Estimates, from a fitted model

Each compound, then its ML-estimated volume per atom [Å³]
LiCuP5H16O22, 9.56
K2Te4Hg3 (C2/c), 34.0
cobalt silicide (Co15Si4), 10.92
Rb2BaNb6Cl18, 24.7
AgPt1.6Rh0.4S4, 18.72
CaMn4Sr3S12, 21.7
H6TaSi6IO3, 16.83
Sn3Fe4C2, 13.48
BNbF5, 14.55
Sr3Y2B3.84Hf0.16O12 (Pnma), 12.64
copper cadmium aluminum selenide (CuCdAlSe3), 23.5
Ga3As2O13, 14.93
monoclinic GeH20C8O2Br4N2 (#11), 11.48
CsK2Fe3As4BrO14, 16.15
K2Nb2Ho4Ag2O13, 13.83
triclinic Rb2Cu3Si4O12 (#2), 14.23
SbBi(SO4)2, 14.21
AsPS4, 24.4
SiAs3WO11, 13.62
V4SnH8Br4O2, 15.17
cesium potassium lead oxide (CsK3PbO4), 22.0
Ce7Pt3, 28.6
CsMnAs2O8, 16.01
intermetallic Ca2Zr3Co3, 20.9
As2O2I3, 29.2
intermetallic La4Zr3GaFe, 27.0
Rb2KCaF6, 18.94
intermetallic Fe2PtRh10, 13.73
Rb2Tb3Y2V3Te16, 31.8
CrP3H5NO10, 10.73
Cs3Er2TmS6, 28.3
SnH7O4F3, 9.11